Learned estimates of DFT results for materials that may not exist:

When InBaO₂F (P4mm) is calculated with ML-HSE06, the predicted band gap is 2.95 eV.